crystal & space group & method & static relative permittivity \\
\hline
TiNi6SnO10 & Cc & ML-r2SCAN+U and HSE06 & 12.1 \\
PtSiS3 & C2/m & ML-r2SCAN and r2SCAN+rVV10 & 7.5 \\
LaMg2ScO5 & Cmcm & ML-r2SCAN & 28.3 \\
cadmium sulfate & Pmn21 & ML-r2SCAN & 9.0 \\
C28H26N4NiO10 & P-1 & ML-r2SCAN & 4.35 \\
CuFeRh4S8 & P213 & ML-r2SCAN and PBEsol & 24.1 \\
Mn2(PO4)Cl & Pna21 & ML-r2SCAN+U and HSE06 & 8.7 \\
molybdenum dinitride & Fd-3m & ML-r2SCAN & 26.3 \\